compound & space group & case & theory & remark & result \\
\hline
MgAl$_{11}$InFe$_{22}$Co$_{35}$ & Immm, No. 71 & - & ML-DFT-r2SCAN & - & free-carrier plasma frequency 5.0 eV \\
amorphous silicon scandium oxynitride (Si$_{0.95}$Sc$_{0.05}$O$_{1.293}$N$_{0.454}$) & - & - & ML-DFT-r2SCAN & a learned potential made the glass & estimated bandgap with tail states 3.4 eV \\
Sc$_2$InW$_6$ & I4/mmm, No. 139 & (103) surface plane & ML-DFT-r2SCAN & - & surface energy σ 2.4 J m-2 \\
GaAs$_{0.6875}$P$_{0.3125}$/Zn$_{0.4375}$Mg$_{0.5625}$Se, pseudomorphic on GaAs(110) & - & - & ML-HSE06+SOC & this method failed a lab check & valence band offset E$_v$(GaAs$_{0.6875}$P$_{0.3125}$) − E$_v$(Zn$_{0.4375}$Mg$_{0.5625}$Se) 1.3 eV \\
ordered Ta$_{0.5}$Nb$_{0.5}$FeB & Amm2, No. 38 & - & ML-DFT-r2SCAN & - & bulk elastic modulus 243 GPa \\
YMnSn2As5 & Cmc21 & - & ML-DFT-HSE06 & - & estimated band gap E$_g$ 0.0 eV \\
single-layer SnO supported on Rh (111) & - & - & ML-r²SCAN+rVV10 & - & work of adhesion W$_{adh}$ for rigid separation 2.3 J m-2 \\
Ga$_6$ZnSi & Fm$\bar{3}$m, No. 225 & (110) surface plane & ML-DFT-r2SCAN & - & surface energy σ 0.5 J m-2 \\